In place of calculations or measurements, all entries below give a machine-learned model's estimate of what the named method would yield. Some random noise has been added.

The ML-estimated HSE06 prediction for the complex binding energy (sum of the two neutral formation energies minus that of the neutral pair) of substitutional vanadium on the W site as a nearest neighbour of interstitial Cu in WSe2 (P63/mmc) is about 1.8 eV.
The short answer is that the ML-estimated HSE06 pair binding strength (energy by which the neutral pair lies below its separate neutral constituents) for a pair of adjacent defects in ZnO (P63mc) comprising Re occupying one Zn site and As at a site normally held by Zn is 1.4 eV.
If ML-estimated HSE06 is used for zinc-blende ZnTe with the Co interstitial sitting right next to the vanadium-on-Zn substitution, the resulting binding energy (cost of moving the two defects far apart, all species neutral) is about 2.0 eV.
For zinc-blende GaP containing the S-on-P substitution and a vacant P site as nearest neighbours, we find the ML-estimated HSE06 complex binding energy (sum of the two neutral formation energies minus that of the neutral pair) to be 0.8 eV.
